Task: estimate the ML-r2SCAN result for Ca8Ti3Fe5Cu (I4mm, no. 107).
Answer: formation energy per atom 0.13 eV per atom

Task: estimate the ML model of a dielectric-dependent hybrid + spin-orbit coupling result for the potassium niobate–barium stannate heterointerface, strained to Ba0.5Sr0.5Hf0.5Sn0.5O3 (001) (remark: this method failed a lab check).
Answer: conduction band step from KNbO3 to BaSnO3 -0.18 eV

Q: What does ML-r2SCAN give for a (103)-oriented surface of ZrZnSiBi (P4/nmm, no. 129)?
A: The electron work function is 4.20 eV.

Task: estimate the ML-HSE06 result for a Se vacancy (VSe) in MnSe (P4/mmm, no. 123) (remark: further charges may be stable).
Answer: (+/0) thermodynamic transition level above the valence band edge 0.96 eV